Recall: the ML-estimated band gap of RbAsS2 is 2.46 electron volts.

Recall: the ML-estimated band gap of Cu5 Na2 O14 Si4 (P-1) is 2.89 electron volts.

Recall: the ML-estimated band gap of Ru0.08Os0.92O2 is 0.77 electron volts.

Recall: the ML-estimated band gap of MnS0.04O0.96 is 4.02 electron volts.

Recall: the ML-estimated band gap of F2 Mo1 is 2.68 electron volts.

Recall: the ML-estimated band gap of Rh0.09Ir0.81Sb0.84Se is 0.26 electron volts.

Recall: the ML-estimated band gap of SrIr1.2Ru2.8In2Ge4 is 0.19 electron volts.

Recall: the ML-estimated band gap of Ho3Mg0.5Ge0.02Si0.98S7 is 1.94 electron volts.

Recall: the ML-estimated band gap of Li2 Si1 Te3 (Cc) is 1.90 electron volts.

Recall: the ML-estimated band gap of Nd2 Ni2 O5 is 0.91 electron volts.

Recall: the ML-estimated band gap of GeTe0.94Se0.06 is 0.84 electron volts.

Recall: the ML-estimated band gap of Ba5Ga4Se4S7 is 2.91 electron volts.

Recall: the ML-estimated band gap of Ti0.4Ge0.6O2 is 2.75 electron volts.

Recall: the ML-estimated band gap of O1 Pd1 Se1 is 1.43 electron volts.

Recall: the ML-estimated band gap of Li0.71Sb0.29 is 0.90 electron volts.

Recall: the ML-estimated band gap of Al2 Mg2 Se5 is 3.16 electron volts.